These calculated values have been blurred a little, so none is exact

According to approximate HSE06, a nearest-neighbor pair of an oxygen vacancy and a vacancy on the oxygen site in A-type La2O3 has a binding energy of the pair in charge state 0 of -0.29 eV. According to approximate HSE06, an extra C atom between lattice sites directly beside Si occupying one C site in diamond has an energy lowering upon pairing, Si_C(0) + C_i(+1) → Si_C–C_i(+1) of 1.21 eV. According to approximate HSE06, Zr on Y's site next to interstitial O in bixbyite Y2O3 has a ε(+1/-1) referenced to the valence band edge of 1.97 eV. According to approximate HSE06, one H atom in an interstitial position in the first coordination shell of a vacancy left by a missing O atom in tetragonal GeO2 (remark: the atom fills the vacancy; at or just beyond a band edge in HSE06) has a transition level above valence band (+1/-1) of 3.94 eV.